According to ML-r²SCAN with HSE06 band edges, the V₃Rh/ZnTe (110) contact (remark: this method failed a lab check) has an electron barrier height of 0.99 eV.
According to ML-r²SCAN with HSE06 band edges, the ScNiGa₂/H-terminated diamond (001) contact (remark: this method failed a lab check) has an electron barrier height of 4.77 eV.
At the ML-r²SCAN with HSE06 band edges level, the Ti₃Ir/ZnO (0001) contact (remark: this method failed a lab check) shows an electron barrier height of -0.60 eV.
According to ML-r²SCAN with HSE06 band edges, the YS/Si (001) contact, with W segregation (remark: this method failed a lab check) has an electron barrier height of 0.56 eV.
At the ML-r²SCAN with HSE06 band edges level, La4Rh3 on BAs(001) (remark: this method failed a lab check) shows an electron barrier height of 1.15 eV.
According to ML-r²SCAN with HSE06 band edges, the TiNiGa/CdSe (0001̄) contact (remark: this method failed a lab check) has an electron barrier height of 0.17 eV.
According to ML-r²SCAN with HSE06 band edges, the YPt₂/3C-SiC (001) contact (remark: this method failed a lab check) has an electron barrier height of 0.66 eV.
At the ML-r²SCAN with HSE06 band edges level, the WNi₄/ZnO (0001̄) contact (remark: this method failed a lab check) shows an electron barrier height of 0.12 eV.
According to ML-r²SCAN with HSE06 band edges, the Nb₃Ir/F-terminated diamond (001) contact (remark: this method failed a lab check) has an electron barrier height of 0.60 eV.
At the ML-r²SCAN with HSE06 band edges level, the YGa/diamond (110) contact (remark: this method failed a lab check) shows an electron barrier height of 4.18 eV.
At the ML-r²SCAN with HSE06 band edges level, the Nb₃Rh/InGaP₂ (110) contact (remark: this method failed a lab check) shows an electron barrier height of 0.79 eV.
According to ML-r²SCAN with HSE06 band edges, the YRh/Si (111) contact (remark: this method failed a lab check) has an electron barrier height of 0.34 eV.
At the ML-r²SCAN with HSE06 band edges level, the Ta₂C/AlAs (001) contact (remark: this method failed a lab check) shows an electron barrier height of 0.69 eV.
At the ML-r²SCAN with HSE06 band edges level, the LaC₂/BeTe (001) contact (remark: this method failed a lab check) shows an electron barrier height of 1.18 eV.
At the ML-r²SCAN with HSE06 band edges level, the RhSn₂/AlGaN₂ (0001̄) contact (remark: this method failed a lab check) shows an electron barrier height of 2.63 eV.
At the ML-r²SCAN with HSE06 band edges level, the YCu₅/InAs (110) contact (remark: this method failed a lab check) shows an electron barrier height of -0.57 eV.
According to ML-r²SCAN with HSE06 band edges, the MoIr/3C-SiC (110) contact (remark: this method failed a lab check) has an electron barrier height of 0.69 eV.
According to ML-r²SCAN with HSE06 band edges, the Mo₂B/Si (110) contact (remark: this method failed a lab check) has an electron barrier height of 0.47 eV.
At the ML-r²SCAN with HSE06 band edges level, the LaPd₅/F-terminated diamond (110) contact (remark: this method failed a lab check) shows an electron barrier height of 0.47 eV.
At the ML-r²SCAN with HSE06 band edges level, the NiSb/Si (001) contact (remark: this method failed a lab check) shows an electron barrier height of 0.58 eV.
At the ML-r²SCAN with HSE06 band edges level, V on 6H-SiC(000-1) (remark: this method failed a lab check) shows an electron barrier height of 0.81 eV.
At the ML-r²SCAN with HSE06 band edges level, the MoNi₄/AlN (0001̄) contact (remark: this method failed a lab check) shows an electron barrier height of 3.02 eV.
According to ML-r²SCAN with HSE06 band edges, ZrPd3 on InAlAs2(001) (remark: this method failed a lab check) has an electron barrier height of 0.62 eV.
According to ML-r²SCAN with HSE06 band edges, the ZrAg/InAlAs₂ (110) contact (remark: this method failed a lab check) has an electron barrier height of 0.41 eV.
According to ML-r²SCAN with HSE06 band edges, the Cr₃Ga/Ge (111) contact (remark: this method failed a lab check) has an electron barrier height of 0.56 eV.
According to ML-r²SCAN with HSE06 band edges, the Ti₂Pd/AlSb (001) contact (remark: this method failed a lab check) has an electron barrier height of 0.93 eV.
At the ML-r²SCAN with HSE06 band edges level, the Nb₃Ga/ZnO (0001) contact (remark: this method failed a lab check) shows an electron barrier height of -0.59 eV.
At the ML-r²SCAN with HSE06 band edges level, the TaRh₃/AlSb (001) contact (remark: this method failed a lab check) shows an electron barrier height of 1.09 eV.
According to ML-r²SCAN with HSE06 band edges, Zr3Cu4Si2 on 6H-SiC(000-1) (remark: this method failed a lab check) has an electron barrier height of 0.65 eV.
According to ML-r²SCAN with HSE06 band edges, ScGa2 on Ga2AsSb(001) (remark: this method failed a lab check) has an electron barrier height of -0.04 eV.
According to ML-r²SCAN with HSE06 band edges, TiRh3 on Ga2AsP(001) (remark: this method failed a lab check) has an electron barrier height of 1.01 eV.
According to ML-r²SCAN with HSE06 band edges, the WIr/Ga₂AsSb (110) contact (remark: this method failed a lab check) has an electron barrier height of 0.08 eV.